ML estimates (not first-principles results).

formula & space group & case & functional & remark & result \\
\hline
Pm-3m Sr3BiN(100) on I41/a CaZnF4(001) & - & - & ML-r2SCAN+rVV10 with HSE06 band edges & - & valence offset (film less substrate) 6.43 eV \\
silver aluminum oxide (AgAlO2) & #166 & Ag interstitial migration, ion charge: 1, path: the easiest & ML-HSE06 on a learned potential's paths & - & migration barrier 0.16 eV \\
CaBi2/O-terminated diamond(001) & - & - & ML-r2SCAN with HSE06 band edges & this method failed a lab check & electron barrier 3.74 eV \\
face-centered cubic rhodium metal & - & isolated Co solute atom & ML-r2SCAN meta-GGA & - & heat of solution from its element 0.16 eV \\
Sn0.57Al0.43Ox glass & - & - & ML-r2SCAN meta-GGA & a learned potential made the glass & static dielectric constant 12.4 \\
Cs3V2Cl9 & P63/mmc & - & ML-r2SCAN+U & - & electron effective mass 15.7 electron masses \\
Rb3Mg2Sb3Se8 & #66 & - & ML-r2SCAN meta-GGA & - & electron effective mass 0.51 electron masses \\
Ti3MoN4 & #220 & - & ML-r2SCAN, from the Fermi surface & - & mean plasma frequency 4.84 eV \\
In2ZrPrO & #123 & - & ML-r2SCAN meta-GGA & 4f levels left out & predicted band gap 0.00 eV \\
GaP1−xSbx (x = 0.8125)/AlSb heterostructure, (001) orientation, at the in-plane lattice constant of In0.125Al0.875Sb & - & - & ML-HSE06+SOC & this method failed a lab check & hole barrier from the first layer into the second 0.49 eV \\
Cu2ZnGeTe4(100) (I-4)/Cu3TaTe4(110) (P-43m) interface, coincidence cell 2 & - & - & ML-r2SCAN+rVV10 with HSE06 band edges & - & valence offset (film less substrate) 0.31 eV \\
ZnxMg1−xS (x = 0.125)/Hg0.4375Cd0.125Mg0.4375S0.75Se0.25 heterostructure, (001) orientation, at the in-plane lattice constant of CdS0.125Se0.875 & - & - & ML-HSE06+SOC & this method failed a lab check & electron barrier from the first layer into the second -1.32 eV \\